Estimated by a model fitted to DFT

formula & theory & remark & result \\
\hline
cubic NiAl (110) on a cubic TiW (110) [bcc (110)] substrate & ML-predicted r2SCAN+rVV10 & - & ideal work of separation (W$_{sep}$) 3.99 J/m2 \\
Mg(0001) on RuB2(110) (ruthenium diboride structure) & ML-predicted r2SCAN+rVV10 & this method has passed no lab check, and failed one on pairs that react & separation work 2.57 J/m2 \\
Fd-3m LaRu2(100) on Fd-3m YRh2(100) & ML-predicted r2SCAN+rVV10 & - & ideal work of separation (W$_{sep}$) 4.12 J/m2 \\
cubic LaSn$_{3}$ (111) on a hexagonal La (0001) substrate & ML-predicted r2SCAN+rVV10 & - & ideal work of separation (W$_{sep}$) 2.09 J/m2 \\
SiO$_{2}$ (111) (α-cristobalite type)–Ce (001) interface & ML-predicted r2SCAN+rVV10 & this method failed a lab check: a work of adhesion's change between two substrates & separation work 1.7 J/m2 \\
cubic PdCu$_{3}$ (110) on an anti-ThCr2Si2-type Gd$_{2}$BiO$_{2}$ (101) substrate & ML-predicted r2SCAN+rVV10 & - & ideal work of separation (W$_{sep}$) 1.76 J/m2 \\
zabuyelite-structured Li$_{2}$CO$_{3}$ (001)–Al (111) interface & ML-predicted r2SCAN+rVV10 & this method failed a lab check: a work of adhesion's change between two substrates & separation work 0.34 J/m2 \\
P63/mmc Tc(0001) on F-43m GaP(110) & ML-predicted r2SCAN+rVV10 & this method failed a lab check: work of separation & ideal work of separation (W$_{sep}$) 2.8 J/m2 \\
cubic Li$_{2}$Te (111) on a cubic Rb$_{2}$SnCl$_{6}$ (111) substrate & ML-predicted r2SCAN+rVV10 & - & ideal work of separation (W$_{sep}$) 0.25 J/m2 \\
Pnma IrGe(001) on Ibam SiS2(110) & ML-predicted r2SCAN+rVV10 & this method failed a lab check: work of separation & ideal work of separation (W$_{sep}$) 0.43 J/m2 \\
PbFCl-type NdOCl (001) on a cubic TlBr (110) substrate & ML-predicted r2SCAN+rVV10 & - & ideal work of separation (W$_{sep}$) 0.28 J/m2 \\
Au(111) on WSi2(110) (molybdenum disilicide structure) & ML-predicted r2SCAN+rVV10 & this method has passed no lab check, and failed one on pairs that react & separation work 2.6 J/m2 \\
tetragonal TiGa$_{3}$ (112) on a rhombohedral GeSb$_{2}$Te$_{4}$ (0001) substrate & ML-predicted r2SCAN+rVV10 & this method failed a lab check: work of separation & ideal work of separation (W$_{sep}$) 0.78 J/m2 \\
orthorhombic PtSi (011) on a defect chalcopyrite ZnAl$_{2}$Se$_{4}$ (100) substrate & ML-predicted r2SCAN+rVV10 & this method failed a lab check: work of separation & ideal work of separation (W$_{sep}$) 0.71 J/m2 \\
Im-3m Mo(100) on Fm-3m NdTe(100) & ML-predicted r2SCAN+rVV10 & - & ideal work of separation (W$_{sep}$) 2.53 J/m2 \\
hexagonal YB$_{2}$ (10-11) on a TiSi$_{2}$ (001) (Fddd) substrate & ML-predicted r2SCAN+rVV10 & - & ideal work of separation (W$_{sep}$) 2.62 J/m2 \\
double perovskite Ca$_{3}$WO$_{6}$ (10-1) on a cubic ScF$_{3}$ (110) substrate & ML-predicted r2SCAN+rVV10 & - & ideal work of separation (W$_{sep}$) 1.94 J/m2 \\
monoclinic Nb$_{2}$Se (100) on a tetragonal MoSi$_{2}$ (001) substrate & ML-predicted r2SCAN+rVV10 & - & ideal work of separation (W$_{sep}$) 2.37 J/m2 \\
ζ-Fe2N-structured Mo$_{2}$C (111)–Pt (001) interface & ML-predicted r2SCAN+rVV10 & this method has passed no lab check, and failed one on pairs that react & separation work 4.51 J/m2 \\
antifluorite-structured Li$_{2}$O (111)–TiAl (101) interface & ML-predicted r2SCAN+rVV10 & this method failed a lab check: a work of adhesion's change between two substrates & separation work 0.81 J/m2 \\
orthorhombic W$_{2}$C (101) on a monoclinic Nb$_{2}$Se (100) substrate & ML-predicted r2SCAN+rVV10 & - & ideal work of separation (W$_{sep}$) 3.06 J/m2 \\
hexagonal Re (0001) on a cubic PbTe (100) substrate & ML-predicted r2SCAN+rVV10 & this method failed a lab check: work of separation & ideal work of separation (W$_{sep}$) 1.81 J/m2 \\
layered LiNbO$_{2}$ (0001) on an orthorhombic Ag$_{2}$SeO$_{4}$ (001) substrate & ML-predicted r2SCAN+rVV10 & - & ideal work of separation (W$_{sep}$) 1.07 J/m2 \\
monoclinic HfTe$_{3}$ (001) on a cubic YSb (100) substrate & ML-predicted r2SCAN+rVV10 & - & ideal work of separation (W$_{sep}$) 0.52 J/m2 \\
rhombohedral NaErS$_{2}$ (10-14) on a tetragonal LaOCl (001) substrate & ML-predicted r2SCAN+rVV10 & - & ideal work of separation (W$_{sep}$) 0.7 J/m2 \\
tetragonal MoO$_{2}$ (001) on a tetragonal Sr$_{4}$P$_{2}$O (001) substrate & ML-predicted r2SCAN+rVV10 & this method failed a lab check: work of separation & ideal work of separation (W$_{sep}$) 1.93 J/m2 \\
orthorhombic FeB (001) on an orthorhombic ZrSi (001) substrate & ML-predicted r2SCAN+rVV10 & - & ideal work of separation (W$_{sep}$) 2.98 J/m2 \\
hexagonal Mg (10-11) on a rhombohedral RbSmS$_{2}$ (10-14) substrate & ML-predicted r2SCAN+rVV10 & this method failed a lab check: work of separation & ideal work of separation (W$_{sep}$) 0.75 J/m2 \\
Pbcn W2C(010) on R-3m Pt2Te3(0001) & ML-predicted r2SCAN+rVV10 & - & ideal work of separation (W$_{sep}$) 2.03 J/m2 \\
cubic ScPt (110) on a cubic TaIr$_{3}$ (100) substrate & ML-predicted r2SCAN+rVV10 & - & ideal work of separation (W$_{sep}$) 4.21 J/m2 \\
cubic LaMg$_{2}$ (111) on a trigonal BaMg$_{2}$Sb$_{2}$ (0001) substrate & ML-predicted r2SCAN+rVV10 & this method failed a lab check: work of separation & ideal work of separation (W$_{sep}$) 1.19 J/m2 \\
orthorhombic YAlO$_{3}$ (001) on an orthorhombic GeS (001) substrate & ML-predicted r2SCAN+rVV10 & - & ideal work of separation (W$_{sep}$) 0.55 J/m2 \\